Machine-learning estimates for real and hypothetical materials (not simulated directly):

With ML-DFT-HSE06, we obtain for a fluorine self-interstitial in hexagonal tungsten bronze-type AlF3 (remark: further charges may be stable) a transition level ε(0/−) measured down from the CBM of 6.33 eV.
Calculations on a sulfur antisite on the magnesium site in CdMgS2 [P-4m2, no. 115] with ML-r2SCAN with HSE06 band edges (remark: further charges may be stable) yield a transition level ε(0/−) measured down from the CBM of 1.04 eV.
With ML-r2SCAN with HSE06 band edges, we obtain for O on P's site in Cu4SnP10 [R3m] (remark: further charges may be stable) a transition level ε(0/−) measured down from the CBM of 0.01 eV.
Calculations on a lithium atom occupying a beryllium lattice site in Ag2BeSnS4 [I-4, no. 82] with ML-r2SCAN with HSE06 band edges (remark: further charges may be stable) yield a transition level ε(0/−) measured down from the CBM of 1.93 eV.